Approximate values from a learned model for known or invented materials:

formula, space group, case, method, remark, result
PON, C2, at 300 K, ML-r²SCAN, -, lattice contribution to thermal conductivity in the isotopically pure limit 34 W/m-K
Ba21Ti19.4O59.7 glass, -, -, ML-r2SCAN with HSE06's shift, a learned potential made the glass; this method failed a lab check, estimated optical gap E_opt from Tauc extrapolation 4.8 eV
Cd2 Fr4 Ir3 Pa3 Sn5, P-3m1, -, ML-HSE06, -, estimated bandgap energy 0.2 eV
Ga2 O6 Sc1 Y1, C2/c, -, ML-r²SCAN, -, estimated bandgap energy 4.1 eV
TiV2CoW2O11, I4, -, ML-HSE06, -, estimated bandgap energy 1.6 eV
B4 Ni1 Os3 Y2, C2/m, -, ML-r²SCAN, -, Drude plasma frequency 2.8 eV
TiAs2O7 (titanium pyroarsenate), Pa-3, -, ML-r2SCAN+U+rVV10, -, estimated bandgap energy 3.4 eV
"germanium-arsenic-selenium glass (12 at.% Ge, 11 at.% As and 77 at.% Se)", -, -, ML-r2SCAN with HSE06's shift, a learned potential made the glass; this method failed a lab check, estimated optical gap E_opt from Tauc extrapolation 1.7 eV
LiZnSiB6, Cmce, temperature: 300, ML-r²SCAN, -, "lattice contribution to the thermal conductivity at 300 K (directional average, single isotope per element, r2SCAN + BTE) 9 W/m-K"
Cs1 O6 Ta3, R-3, -, ML-HSE06, -, estimated bandgap energy 1.0 eV
As1 Ba6 P3, P21/m, -, ML-r2SCAN+rVV10, -, estimated bandgap energy 0.9 eV
Ba3SrCd2W2O12, R-3m, -, ML-r²SCAN, without LO-TO splitting, maximum zone-center phonon frequency (no LO-TO splitting) 845 cm-1
Ag1 F5 Sc1, Immm, "neutral F vacancy (V_F), F-rich regime", ML-r²SCAN, -, ΔE_f 2.5 eV
Sc6SiSe3Bi2, C2/m, -, ML-r²SCAN, -, modulus of rigidity (G) 46 GPa
Ca1 O32 Se7 Te8, P-4, -, ML-GW (G0W0 from HSE06), -, estimated bandgap energy 5.4 eV
Cu2 La2 Mo1 O10 Si1, P-1, -, ML-r2SCAN+U, -, ΔE_f -2.6 eV atom⁻¹